Properties predicted by machine learning for known or invented materials (not simulated directly):

TlPt(TeO4)2 (C2/m, no. 12) by ML-DFT (r2SCAN) -> mean electron effective mass 1.31 m_e
La3AuN (Cmcm), (112) surface by ML-DFT (r2SCAN) -> work function 2.64 eV
AlAs/In0.75Al0.25As0.75Sb0.25 heterojunction, (110) orientation, at the in-plane lattice constant of InAs by ML-HSE06 + SOC (remark: this method failed a lab check) -> hole barrier from the first layer into the second -0.37 eV
Na3Ce2YSe6 (C2/m, no. 12) by ML-hybrid DFT (HSE06) -> estimated band gap 2.94 eV
(001) SmFe2Sn2 surface (I4/mmm, no. 139) by ML-DFT (r2SCAN) -> work function 2.80 eV
amorphous Ge27Se51Te22 by ML-r2SCAN+rVV10 (remark: a learned potential made the glass) -> Young's modulus 15.9 GPa
CdSb4Se7 (P-3m1, no. 164) by ML-DFT (r2SCAN) (remark: without LO-TO splitting) -> highest zone-center phonon frequency 209 cm-1
Hf3Cu4Si2 (P-62m, no. 189), Cu–Si exchange defect, charge: 0 by ML-DFT (r2SCAN) -> energy to exchange two nearby atoms 1.21 eV
AuPb2–InAlP2(001) interface by ML-r2SCAN with HSE06 band edges (remark: this method failed a lab check) -> electron barrier 1.38 eV
non-crystalline W74Ba12N14 (at.%) by ML-DFT (r2SCAN) (remark: a learned potential made the glass) -> formation energy 0.30 eV/atom
VTe2–ML PdSe2 interface by ML-r2SCAN+rVV10 with HSE06 band edges (remark: this method failed a lab check) -> electron barrier 1.18 eV
non-crystalline Ge17Sb48Se35 (at.%) by ML-r2SCAN+rVV10 (remark: a learned potential made the glass) -> density 5.47 g/cm³